Values estimated by a neural network for known or invented materials

We ran ML-r2SCAN+rVV10 on C34H30N2MgO12 (P-1) and found that its m*_DOS (electrons) is 8.7 m_e. When PbCu2(SeO3)2Ag2 (Cmcm) is calculated with ML-r2SCAN, the m*_DOS (electrons) is 2.39 m_e. When K2NaGd2InBr12 (P-1) is calculated with ML-r2SCAN+rVV10, the m*_DOS (electrons) is 9.1 m_e. We ran ML-r2SCAN on rubidium beryllium gallium fluoride (RbBe2GaF8) (R-3m) and found that its m*_DOS (electrons) is 0.68 m_e.